Estimates, from a fitted model

# ML-estimated electron affinity [eV]; ML-estimated band-gap energy [electron volts]; ML-estimated thermal conductivity [W/mK]; ML-estimated linear thermal expansion coefficient [10⁻⁶/K]
Br$_{3}$Lu (#12) | 2.87 5.25 1.48 22.9
Zn0.92Sn1.08Sb2 | 4.33 0.36 3.27 7.8
SrCu2GeTe4 | 4.24 0.79 1.07 14.6
Cu$_{6}$Se$_{12}$Sn$_{5}$Sr$_{3}$Te$_{2}$ | 3.67 1.14 0.62 13.5
AlC$_{4}$N$_{8}$NaSr$_{2}$ | 1.13 4.29 2.47 15.5
B$_{20}$Cs$_{3}$ (#65) | 2.58 2.19 33.9 9.2
CdH$_{4}$C$_{3}$ClBrN$_{3}$ | 2.82 4.41 1.12 25.2
C$_{0.95}$Te$_{0.05}$ | 2.86 1.94 66 9.1
Zn$_{0.31}$Sn$_{1.69}$N$_{2}$ | 4.26 1.54 9.2 8.4
Cu$_{2}$GeMgO$_{4}$ | 3.91 2.11 2.79 7.0
Na$_{0.7}$Li$_{0.3}$F | -0.53 11.33 8.2 33.0
CsNa2P (Fm-3m) | 1.35 1.07 0.98 34.5
BBaLaO$_{4}$ | 0.21 5.86 2.02 11.5
RbCl$_{0.95}$Br$_{0.05}$ | 0.52 8.07 2.19 38.6
Sb$_{1.53}$SCl$_{0.27}$ | 4.22 1.25 0.82 19.6
As$_{0.1}$P$_{0.9}$ | 4.02 0.39 9.0 10.0